Na2Cr2SiSe6 (space group #12) was studied in ML-HSE06, where its electronic contribution to the dielectric constant equals 7.17. Within ML-r2SCAN+U, calcium metavanadate (CaV2O6) (space group #12) (remark: without LO-TO splitting) is found to have a highest-frequency Γ mode without LO–TO splitting of 978 1/cm. CeAcN2Br (space group #11) was studied in ML-r2SCAN+rVV10, where its electron band mass equals 17.4 m_e. K2PdS8O26 (space group P-1) was studied in ML-r2SCAN, where its electron band mass equals 43 m_e.